Q: What does ML-r2SCAN and r2SCAN+rVV10 give for orthorhombic Al₁₅Rb₂GeAs₉S₁₂ in Imma, no. 74?
A: The electronic permittivity is 5.63.

Q: What does ML-r2SCAN give for orthorhombic Y₂SiSe₅ in Pnma, no. 62?
A: The electronic permittivity by r2SCAN is 8.2.

Q: What does ML-r2SCAN give for rhombohedral Au₃Cs₃As₂ in R3̄m, no. 166?
A: The electronic permittivity is 6.84.

Task: estimate the ML-HSE06 result for monoclinic V₂Nd₅O₁₂ in C2/m, no. 12.
Answer: electronic permittivity 4.50

Task: estimate the ML-r2SCAN result for orthorhombic V₅Sr₃K₅H₄O₂₀ in Cmc2₁, no. 36.
Answer: electronic permittivity by r2SCAN 2.89

Q: What does ML-r2SCAN and r2SCAN+rVV10 give for Sn6As7P in C2?
A: The electronic permittivity is 14.6.

Q: What does ML-HSE06, on the structure from r2SCAN+rVV10 give for orthorhombic HfTeSe₂O₈ in Ibca, no. 73?
A: The electronic permittivity in HSE06 is 3.85.

Q: What does ML-r2SCAN give for Ti(NO3)4 in P21/c?
A: The electronic permittivity by r2SCAN is 2.83.

Task: estimate the ML-r2SCAN and HSE06 result for monoclinic Cr₂CoSe₄ in C2/m, no. 12.
Answer: electronic permittivity 11.2

Q: What does ML-HSE06 give for rhombohedral TiMnS₄ in R3̄, no. 148?
A: The electronic permittivity is 14.4.

Task: estimate the ML-r2SCAN result for cubic TlLa₃Fr₂Se₆ in Fd3̄m, no. 227.
Answer: electronic permittivity by r2SCAN 5.63

Q: What does ML-r2SCAN give for monoclinic CsHSO₄ in P2₁/c, no. 14?
A: The electronic permittivity by r2SCAN is 2.26.

Task: estimate the ML-HSE06 result for cubic SnTm₂S₄ in Fd3̄m, no. 227.
Answer: electronic permittivity 6.46

Task: estimate the ML-HSE06 result for orthorhombic HfSc₂O₅ in Cmcm, no. 63.
Answer: electronic permittivity 3.59

Task: estimate the ML-r2SCAN result for monoclinic VKOCl₄ in C2, no. 5.
Answer: electronic permittivity by r2SCAN 3.48

Q: What does ML-r2SCAN+U and HSE06 give for hexagonal CrF₃ in P6₃22, no. 182?
A: The electronic permittivity is 2.52.

Q: What does ML-HSE06 give for Pb3Ga3Ti2SbO14 in P321?
A: The electronic permittivity is 4.20.

Q: What does ML-r2SCAN and r2SCAN+rVV10 give for trigonal SnCs₂As₂S₆ in P3̄m1, no. 164?
A: The electronic permittivity is 5.66.

Q: What does ML-r2SCAN give for triclinic C₁₂H₁₆N₂O₁₂ in P1̄, no. 2?
A: The electronic permittivity is 2.71.

Task: estimate the ML-r2SCAN result for orthorhombic Al₄MgCa₃O₁₀ in Pca2₁, no. 29.
Answer: electronic permittivity 2.87

Task: estimate the ML-HSE06 result for orthorhombic PbMn₂KBr₇ in Cmm2, no. 35.
Answer: electronic permittivity 3.67

Task: estimate the ML-r2SCAN result for monoclinic Bi₂SrO₄ in C2/m, no. 12.
Answer: electronic permittivity by r2SCAN 4.45

Task: estimate the ML-r2SCAN and r2SCAN+rVV10 result for orthorhombic Zn₄SrTe₄S in Imm2, no. 44.
Answer: electronic permittivity 7.08

Q: What does ML-r2SCAN give for tetragonal MgHCl in P4/nmm, no. 129?
A: The electronic permittivity is 3.17.